Within ML-r2SCAN, La₁₄P₁₃Ta₁₅Ti₅₈ glass (remark: a learned potential made the glass; the modulus is about 15% above a fully relaxed glass's) is found to have a Young's modulus of 85 GPa.
Cs₇Na₇Si₃Bi₁₄Pd₇Ru₂(113) surface (Cmcm, #63) was studied in ML-r²SCAN+rVV10, where its ionization potential equals 3.1 eV.
Within ML-r²SCAN with HSE06's shift, amorphous Ge₃₈Sb₁₁Se₂₁Te₃₀ (remark: a learned potential made the glass; this method failed a lab check) is found to have an estimated Tauc gap of 0.6 eV.
Sc₁₄Ge₃PbS₁₀ (R3̄m, #166) was studied in ML-r2SCAN, where its bulk modulus equals 91 GPa.
Within ML-r2SCAN, Zr₂PZn (P2₁/m, #11) is found to have an estimated band gap of 0.0 eV.
Bi₂O₂(TeO₃) (P1, #1) was studied in ML-r2SCAN, where its mean electron mass equals 0.8 electron masses.
Within ML-r2SCAN, the interface between crystalline HfBiN₂ and HfO₂ (remark: a learned potential made the glass) is found to have a unrelaxed work of separation of 1.5 J/m².
Within ML-r²SCAN+rVV10, averaged at 300 K, Ba₂GeO₄ (Pnma, #62) is found to have a mean hole mass of 4 mₑ.
Gd₈Ni₈GePb₃ (Cmmm, #65) was studied in ML-r2SCAN, where its energy of formation equals -0.5 eV per atom.
Within ML-r²SCAN+rVV10, KDySe₂ (R3̄m, #166) (temperature: 300 K) is found to have an isotopically pure lattice thermal conductivity of 4 W/(m K).
amorphous Ge₀.₁Se₀.₉ was studied in ML-r2SCAN (remark: a learned potential made the glass), where its static dielectric constant equals 8.
SiS₃(170) surface (Cmcm, #63) (from the bulk band edges) was studied in ML-HSE06, where its ionization potential equals 6.3 eV.
Within ML-r2SCAN, Pt₃Au(022̄7) surface (R3̄m, #166) is found to have a work function of 5.6 eV.
Within an ML model of a learned potential, amorphous As₂₉Ge₇Se₆₄ is found to have a density of 4.1 g/cm³.
Within ML-r²SCAN+rVV10, amorphous Zr80In12Hf8 oxide (remark: a learned potential made the glass) is found to have a density of 6.0 g/cm³.
Cs4AlB2SbO9 (Cmce) was studied in ML-r2SCAN (remark: without LO-TO splitting), where its top optical phonon equals 1279 cm⁻¹.